According to ML-hybrid DFT (HSE06), the cesium sodium ruthenium bromide Cs2NaRuBr6 in Fm-3m has an estimated band gap of 1.78 eV.
At the ML-hybrid DFT (HSE06) level, the lithium thallium tin sulfide LiTlSnS2 in C2/m shows an estimated band gap of 1.02 eV.
At the ML-hybrid DFT (HSE06) level, the sodium silver technetium fluoride Na2AgTcF8 in P-1 shows an estimated band gap of 1.92 eV.
According to ML-hybrid DFT (HSE06), Cs2AlSe2O in C2/c has an estimated band gap of 2.69 eV.
At the ML-hybrid DFT (HSE06) level, K2HgGe2HSe4 in P21/c shows an estimated band gap of 2.31 eV.
At the ML-hybrid DFT (HSE06) level, Sr2PI in R-3m shows an estimated band gap of 2.30 eV.
At the ML-G0W0 with spin-orbit coupling level, the cesium calcium iodide CsCaI3 in R3c shows an estimated band gap of 6.15 eV.
At the ML-hybrid DFT (HSE06) level, the rubidium silver calcium arsenide Rb5Ag5CaAs4 in P21/m shows an estimated band gap of 1.69 eV.